{"formula": "KNp3O9", "sg": "P1", "xc": "ML-HSE06 hybrid DFT", "estimated VBM–CBM gap [eV]": 2.4}
{"formula": "Ba5Ge2N6", "sg": "C2/c", "xc": "ML-HSE06 hybrid DFT", "estimated VBM–CBM gap [eV]": 2.2}
{"formula": "Ca3Pt2Si4O14", "sg": "C2/c", "xc": "ML-HSE06 hybrid DFT", "estimated VBM–CBM gap [eV]": 2.8}
{"formula": "Ge2OTeF4", "sg": "Pmn2_1", "xc": "ML-G0W0 with spin-orbit coupling", "estimated VBM–CBM gap [eV]": 5.0}